Estimates, from a fitted model

For each compound: ML-estimated polycrystalline shear modulus [GPa]; ML-estimated heat of formation [eV/atom]; ML-estimated melting point [K]; ML-estimated bulk modulus K [GPa]
HfZr4Ge4 83 -0.93 2294 130
Ho3P2Se 60 -1.92 2553 90
Mn2FeMoS6 23.6 -0.78 1205 46
Nb2Si4O5 82 -1.96 1555 140
Sr2In3Ni4P7 40.2 -0.64 1324 80
Nb0.9712V0.0098B2 222 -0.75 3308 300
Pr0.5Ca0.5 12.7 -0.07 1113 24
MgP3HO9 38.2 -2.43 948 59
NbRu7 164 -0.11 2302 300
Fe2CoS4 38.4 -0.56 1299 79
Zr0.94Nb0.06N0.935 159 -1.90 3243 240
Eu0.94Sr0.06Cu1.75P2 45.1 -0.77 1404 77
Ge0.81Sn0.19 (Fd-3m) 41.6 0.01 845 70
Mn2.43Cu0.47Ca0.12Tl0.1188Al1.8612Ge3O12 (Ia-3d) 82 -2.35 1570 160
Lu2Ni3Ge5 52 -0.62 1385 120
AlCdCuSe3 22.4 -0.75 1315 64
NaBS2O8 18.8 -1.87 753 26
Ni4Sb11Ge 41.4 -0.18 956 90
TaNbMo 68 -0.12 2570 230
TmZn0.94Pt0.06 37.1 -0.47 1356 70
BaFeSi3PbO9 35.5 -2.75 1549 90
S0.5Ir0.5 71 -0.36 1736 190
NiCl 16.0 -0.67 815 32
Tb2Zr2O7 91 -3.84 2527 170
Al0.8Co1.264Ni5.056W0.88 (Pm-3m) 97 -0.20 1534 210
Fe2.4225Ga0.4275O4 70 -1.78 1715 200
Zr5Ti22Zn3Se9 64 -0.77 1739 120
CsAl5Hg4Se12 16.0 -0.81 1142 31
Al13Eu 38.4 -0.15 1073 70
Ba4P6SN12 55 -1.20 1736 110
Au0.88Ga0.12 19.7 -0.05 986 150
ZnCo1.99Ba0.01O4 84 -1.53 1978 220